Compound & Space group & System & Functional & Ionization potential [eV] \\
\hline
FeB$_2$O$_4$(110) & C2/c & from the bulk band edges & ML-HSE06 hybrid DFT & 6.36 \\
SnPtF$_6$(110) & Fm$\bar{3}$m & from the bulk band edges & ML-HSE06 hybrid DFT & 8.84 \\
YMgAuO$_3$(11$\bar{2}$6) & R3m & from the bulk band edges & ML-r2SCAN meta-GGA & 4.65 \\
Sr3CaSi2 & Ibam & (010) surface, from the bulk band edges & ML-HSE06 hybrid DFT & 2.40 \\
IrAsO$_4$(112) & Cmcm & from the bulk band edges & ML-HSE06 hybrid DFT & 7.00 \\
Zn$_2$Zr$_3$O$_8$(31$\bar{1}$) & C2/m & from the bulk band edges & ML-HSE06 hybrid DFT & 7.86 \\
Cd$_5$Ga$_2$PbAu$_2$Se$_8$S$_2$(10$\bar{2}$) & P$\bar{1}$ & from the bulk band edges & ML-HSE06 hybrid DFT & 5.91 \\
Ba$_2$Th$_3$O$_8$(100) & Pmn2$_1$ & from the bulk band edges & ML-HSE06 hybrid DFT & 4.96 \\
SrSbSe$_2$F(012) & P$\bar{1}$ & from the bulk band edges & ML-HSE06 hybrid DFT & 5.50 \\
Fe$_2$SbAsO$_4$F$_4$(001) & Amm2 & from the bulk band edges & ML-HSE06 hybrid DFT & 6.46 \\
Gd$_3$ScO$_6$(21$\bar{3}$4) & R$\bar{3}$ & from the bulk band edges & ML-r2SCAN meta-GGA & 5.18 \\
Zn$_2$Ge$_3$O$_8$(111) & C2/m & from the bulk band edges & ML-r2SCAN meta-GGA & 7.60 \\
LaBiOSe$_2$(001) & P4/nmm & from the bulk band edges & ML-HSE06 hybrid DFT & 5.61 \\
CsYTe$_2$(10$\bar{1}$7) & R$\bar{3}$m & from the bulk band edges & ML-HSE06 hybrid DFT & 4.17 \\
SrCo$_4$O$_8$(111) & C2/m & from the bulk band edges & ML-r2SCAN+U & 5.89 \\
NaBiSe2 & Cm & (010) surface, from the bulk band edges & ML-HSE06 hybrid DFT & 5.33 \\